{"compound": "C7In2Y3", "space_group": "P-6m2, hexagonal", "method": "ML-r2SCAN", "vibrational free energy (1000 K) [meV/atom]": -223}
{"compound": "InIrO4", "space_group": "P2_1/c, monoclinic", "method": "ML-r2SCAN", "vibrational free energy (1000 K) [meV/atom]": -205}
{"compound": "Zn2MoN3", "space_group": "Cmc21", "method": "ML-r2SCAN", "vibrational free energy (1000 K) [meV/atom]": -234}
{"compound": "Mg5Be10Cu16", "space_group": "F-43m", "method": "ML-r2SCAN", "vibrational free energy (1000 K) [meV/atom]": -291}
{"compound": "AgSc3Se7Sn", "space_group": "P6_3, hexagonal", "method": "ML-r2SCAN+rVV10", "vibrational free energy (1000 K) [meV/atom]": -442}
{"compound": "Mg2Na2Pt", "space_group": "P-3m1, trigonal", "method": "ML-r2SCAN", "vibrational free energy (1000 K) [meV/atom]": -427}
{"compound": "ZnGaTi(AsO4)3", "space_group": "R3c", "method": "ML-r2SCAN+U", "vibrational free energy (1000 K) [meV/atom]": -200}
{"compound": "O32WZr15", "space_group": "I-42m, tetragonal", "method": "ML-r2SCAN", "vibrational free energy (1000 K) [meV/atom]": -201}
{"compound": "Ce2Cs2FrLi2S8Y", "space_group": "P2_1/m, monoclinic", "method": "ML-r2SCAN+rVV10", "vibrational free energy (1000 K) [meV/atom]": -406}
{"compound": "O4VY", "space_group": "Cmcm, orthorhombic", "method": "ML-r2SCAN", "vibrational free energy (1000 K) [meV/atom]": -214}
{"compound": "LiGaF6", "space_group": "R-3", "method": "ML-r2SCAN+U", "vibrational free energy (1000 K) [meV/atom]": -265}
{"compound": "BiO2SSb", "space_group": "P2_1/c, monoclinic", "method": "ML-r2SCAN", "vibrational free energy (1000 K) [meV/atom]": -349}
{"compound": "CoS2Sr", "space_group": "P-4m2, tetragonal", "method": "ML-r2SCAN+rVV10", "vibrational free energy (1000 K) [meV/atom]": -377}
{"compound": "Al4N3Sn4Zr3", "space_group": "C2/m, monoclinic", "method": "ML-r2SCAN+rVV10", "vibrational free energy (1000 K) [meV/atom]": -316}
{"compound": "BGa2K2NaO24Si9", "space_group": "P-1, triclinic", "method": "ML-r2SCAN", "vibrational free energy (1000 K) [meV/atom]": -146}
{"compound": "Tl3SbAs2H18", "space_group": "P1", "method": "ML-r2SCAN", "vibrational free energy (1000 K) [meV/atom]": -99}